# Approximate values from a learned model (not first-principles results)

ML-r2SCAN with HSE06's shift run on amorphous 44.7TiO2–43.6ZnO–11.7La2O3 (mol%) (remark: a learned potential made the glass; this method failed a lab check) finished: estimated Tauc gap = 4.28 eV
ML-r2SCAN with HSE06's shift run on amorphous 32.9In2O3–57.1ZnO–10P2O5 (mol%) (remark: a learned potential made the glass; this method failed a lab check) finished: estimated Tauc gap = 2.54 eV
ML-r2SCAN with HSE06's shift run on amorphous Ga24Ge6Se70 (remark: a learned potential made the glass; this method failed a lab check) finished: estimated Tauc gap = 1.47 eV
ML-r2SCAN with HSE06's shift run on amorphous As48Ge17Se35 (remark: a learned potential made the glass; this method failed a lab check) finished: estimated Tauc gap = 1.15 eV
ML-r2SCAN with HSE06's shift run on amorphous 88.7B2O3–11.3TiO2 (mol%) (remark: a learned potential made the glass; this method failed a lab check) finished: estimated Tauc gap = 5.41 eV
ML-r2SCAN with HSE06's shift run on amorphous As35Sb22Te43 (remark: a learned potential made the glass; this method failed a lab check) finished: estimated Tauc gap = 0.61 eV
ML-r2SCAN with HSE06's shift run on amorphous 87Ta2O5–13Nb2O5 (mol%) (remark: a learned potential made the glass; this method failed a lab check) finished: estimated Tauc gap = 4.50 eV
ML-r2SCAN with HSE06's shift run on amorphous W51B39Al10 oxide (remark: a learned potential made the glass; this method failed a lab check) finished: estimated Tauc gap = 4.28 eV
ML-r2SCAN with HSE06's shift run on amorphous 91La2O3–9B2O3 (mol%) (remark: a learned potential made the glass; this method failed a lab check) finished: estimated Tauc gap = 4.95 eV
ML-r2SCAN with HSE06's shift run on amorphous Ge59S30Te11 (remark: a learned potential made the glass; this method failed a lab check) finished: estimated Tauc gap = 0.49 eV
ML-r2SCAN with HSE06's shift run on amorphous Hf48Sr35Y17 oxynitride with 7% N (remark: a learned potential made the glass; this method failed a lab check) finished: estimated Tauc gap = 4.39 eV
ML-r2SCAN with HSE06's shift run on amorphous 57Bi2O3–43Ta2O5 (mol%) (remark: a learned potential made the glass; this method failed a lab check) finished: estimated Tauc gap = 3.86 eV
ML-r2SCAN with HSE06's shift run on amorphous 85.7SiO2–14.3Ta2O5 (mol%) (remark: a learned potential made the glass; this method failed a lab check) finished: estimated Tauc gap = 5.44 eV
ML-r2SCAN with HSE06's shift run on amorphous Ag5S44Se51 (remark: a learned potential made the glass; this method failed a lab check) finished: estimated Tauc gap = 1.36 eV
ML-r2SCAN with HSE06's shift run on amorphous Al0.51B0.26Si0.23O1.155N0.307 (remark: a learned potential made the glass; this method failed a lab check) finished: estimated Tauc gap = 5.60 eV
ML-r2SCAN with HSE06's shift run on amorphous La58Ti31Nb11 oxide (remark: a learned potential made the glass; this method failed a lab check) finished: estimated Tauc gap = 4.61 eV